A fitted model's guesses for materials that may not exist (not calculations).

With ML-r2SCAN, we obtain for Mo2Cr4Au3C3 [C2/c] a resistivity times mean free path of 26 ×10⁻¹⁶ Ω m².
With ML-r2SCAN, we obtain for Ga3 Mg1 Pt3 [R-3, No. 148] a resistivity times mean free path of 24 ×10⁻¹⁶ Ω m².
With ML-r2SCAN, we obtain for Ag2 O1 Sr4 [P2_1/m, No. 11] a resistivity times mean free path of 39 ×10⁻¹⁶ Ω m².
Calculations on O1 Pr4 [Cmce, No. 64] with ML-r2SCAN yield a resistivity times mean free path of 24 ×10⁻¹⁶ Ω m².
Calculations on Ba4SrCa3Al4Pd4 [Amm2] with ML-r2SCAN+rVV10 yield a resistivity times mean free path of 31 ×10⁻¹⁶ Ω m².
Calculations on Ge2 La1 Sr1 [Pmc2_1, No. 26] with ML-r2SCAN yield a resistivity times mean free path of 31 ×10⁻¹⁶ Ω m².
Calculations on MnBiPtS4O2 [Amm2] with ML-r2SCAN yield a resistivity times mean free path of 63 ×10⁻¹⁶ Ω m².
Calculations on S4 Ti2 W1 [Cm, No. 8] with ML-r2SCAN yield a resistivity times mean free path of 65 ×10⁻¹⁶ Ω m².
With ML-r2SCAN, we obtain for In3 La1 Pb1 [Cmcm, No. 63] a resistivity times mean free path of 21 ×10⁻¹⁶ Ω m².
With ML-r2SCAN, we obtain for Al1 Au2 Mg3 Y3 [P-62m, No. 189] a resistivity times mean free path of 17 ×10⁻¹⁶ Ω m².
Calculations on Ge3 Pd4 Sn1 Sr2 [P-4m2, No. 115] with ML-r2SCAN yield a resistivity times mean free path of 14 ×10⁻¹⁶ Ω m².
With ML-r2SCAN, we obtain for Cu3 Hf1 Zr8 [P3m1, No. 156] a resistivity times mean free path of 24 ×10⁻¹⁶ Ω m².
Calculations on Al1 C3 Sc3 [Pmma, No. 51] with ML-r2SCAN+rVV10 yield a resistivity times mean free path of 22 ×10⁻¹⁶ Ω m².
Calculations on As1 Be4 Fe2 Mn4 Pb1 [Pm, No. 6] with ML-r2SCAN yield a resistivity times mean free path of 29 ×10⁻¹⁶ Ω m².
Calculations on Li3 Nb1 Rh2 [P4/mmm, No. 123] with ML-r2SCAN yield a resistivity times mean free path of 12 ×10⁻¹⁶ Ω m².
Calculations on Gd2IrCu [P21/m] with ML-r2SCAN yield a resistivity times mean free path of 18 ×10⁻¹⁶ Ω m².
With ML-r2SCAN, we obtain for Ta9In2HC6 [P6_3/mmc, No. 194] a resistivity times mean free path of 34 ×10⁻¹⁶ Ω m².
With ML-r2SCAN, we obtain for Mg1 N6 Sc2 Zr3 [C2/m, No. 12] a resistivity times mean free path of 15 ×10⁻¹⁶ Ω m².
With ML-r2SCAN, we obtain for SrLa2Ga6 [P6/mmm] a resistivity times mean free path of 24 ×10⁻¹⁶ Ω m².
With ML-r2SCAN, we obtain for Cu5 Ga1 Lu3 Pd8 [R32, No. 155] a resistivity times mean free path of 19 ×10⁻¹⁶ Ω m².
Calculations on Ag4 Pd9 Y6 Zn9 [P1, No. 1] with ML-r2SCAN yield a resistivity times mean free path of 19 ×10⁻¹⁶ Ω m².
Calculations on SrMgPt2Sn [I-4m2] with ML-r2SCAN yield a resistivity times mean free path of 14 ×10⁻¹⁶ Ω m².
Calculations on NdSiTe [P4/nmm] with ML-r2SCAN+rVV10 yield a resistivity times mean free path of 19 ×10⁻¹⁶ Ω m².
Calculations on Cd3 Hf6 Ir1 Ni2 Rh6 Sc9 [P-62m, No. 189] with ML-r2SCAN yield a resistivity times mean free path of 20 ×10⁻¹⁶ Ω m².
Calculations on Hf3 In4 Sn4 [Immm, No. 71] with ML-r2SCAN yield a resistivity times mean free path of 22 ×10⁻¹⁶ Ω m².
With ML-r2SCAN, we obtain for Cu2 Pd1 Sr2 [C2/c, No. 15] a resistivity times mean free path of 24 ×10⁻¹⁶ Ω m².
Calculations on Y4PTa3C8 [R-3m] with ML-r2SCAN yield a resistivity times mean free path of 24 ×10⁻¹⁶ Ω m².
With ML-r2SCAN, we obtain for Ba2 Si4 Y1 Zn4 [Immm, No. 71] a resistivity times mean free path of 27 ×10⁻¹⁶ Ω m².
With ML-r2SCAN, we obtain for Ga1 Pd5 Sn6 [Cmmm, No. 65] a resistivity times mean free path of 15 ×10⁻¹⁶ Ω m².
With ML-r2SCAN, we obtain for Bi4 In1 Rh6 [P-6m2, No. 187] a resistivity times mean free path of 25 ×10⁻¹⁶ Ω m².
Calculations on B2 Mo2 Ti1 [I4/mmm, No. 139] with ML-r2SCAN yield a resistivity times mean free path of 15 ×10⁻¹⁶ Ω m².
Calculations on Cu4 Ga5 Nb1 [P4/mmm, No. 123] with ML-r2SCAN yield a resistivity times mean free path of 13 ×10⁻¹⁶ Ω m².